crystal & space group & system & theory & E_surf [J m⁻²] \\
\hline
Ni₄Fe₂Ta₈SrC₅ & P4mm & (100) surface plane & ML-DFT-PBEsol & 2.09 \\
PtGeO4 & Cmmm & (010) surface & ML-DFT-r2SCAN & 1.25 \\